Estimated by a model fitted to DFT

Within surrogate r2SCAN+rVV10, orthorhombic tin tungstate (010) with a tetragonal pentatantalum trisilicide (101) overlayer (remark: this method failed a lab check: work of separation) is found to have a W_sep of 2.21 J/m². Within surrogate r2SCAN+rVV10, Fm-3m ZrB12(111) on Fd-3m ZrMo2(111) is found to have a W_sep of 7.46 J/m². Within surrogate r2SCAN+rVV10, P6/mmm TaB2(0001) on I4/mcm Hf2Si(101) is found to have a W_sep of 4.41 J/m². orthorhombic CaAg(010) with an orthorhombic FeAl3Si2(100) overlayer was studied in surrogate r2SCAN+rVV10, where its W_sep equals 1.69 J/m². CuAu-type NbIr(101) with a cubic holmium monotelluride (100) overlayer was studied in surrogate r2SCAN+rVV10, where its W_sep equals 2.28 J/m². wurtzite-stannite Cu2HgSiS4(010) with an orthorhombic Ir2Si(100) overlayer was studied in surrogate r2SCAN+rVV10 (remark: this method failed a lab check: work of separation), where its W_sep equals 1.85 J/m². Within surrogate r2SCAN+rVV10, titanium disilicide (021) [Cmcm] with a cubic nickel monoaluminide (110) overlayer is found to have a W_sep of 2.64 J/m². trigonal SrMg2As2(0001) with an α-Co2Si(101) overlayer was studied in surrogate r2SCAN+rVV10 (remark: this method failed a lab check: work of separation), where its W_sep equals 1.95 J/m². Within surrogate r2SCAN+rVV10, cubic cadmium selenide (110) with a hexagonal aluminum diboride (10-12) overlayer (remark: this method failed a lab check: work of separation) is found to have a W_sep of 1.09 J/m². cubic sodium bromide (100) with a rhombohedral PdCoO2(0001) overlayer was studied in surrogate r2SCAN+rVV10 (remark: this method failed a lab check: work of separation), where its W_sep equals 1.13 J/m². Within surrogate r2SCAN+rVV10, α-cristobalite-type silica(101) with a nickel monoaluminide (110) overlayer (remark: this method failed a lab check: a work of adhesion's change between two substrates) is found to have a W_sep of 0.24 J/m². Within surrogate r2SCAN+rVV10, P-31c Ti6O(0001) on Im-3m Na(111) is found to have a W_sep of 1.35 J/m². Within surrogate r2SCAN+rVV10, W-terminated ditungsten boride (001) with a ruthenium(0001) overlayer (remark: this method has passed no lab check, and failed one on pairs that react) is found to have a W_sep of 6.23 J/m². Within surrogate r2SCAN+rVV10, trigonal Sb2Te(0001) with an orthorhombic V2B3(111) overlayer is found to have a W_sep of 1.28 J/m². R-3m Pt2Te3(0001) on P-6m2 MoP(0001) was studied in surrogate r2SCAN+rVV10, where its W_sep equals 2.44 J/m². cubic Mo3Ga(100) with a CsCl-type TbMg(100) overlayer was studied in surrogate r2SCAN+rVV10, where its W_sep equals 3.23 J/m².